Surrogate-model predictions

ML-r2SCAN+rVV10 gives the hexagonal Pm(0001)/cubic K(111) interface a work of separation of 0.61 J/m^2. ML-r2SCAN+rVV10 predicts that the tetragonal Li2CN2(100)/tetragonal ThCl4(101) interface has a work of separation of 0.33 J/m^2. ML-r2SCAN+rVV10 gives the tetragonal Ta4N5(001)/cubic KCl(100) interface (remark: this method failed a lab check: work of separation) a work of separation of 0.56 J/m^2. ML-r2SCAN+rVV10 predicts that Fm-3m Ag(111) on P-31c Ti3O(0001) has a work of separation of 3.55 J/m^2.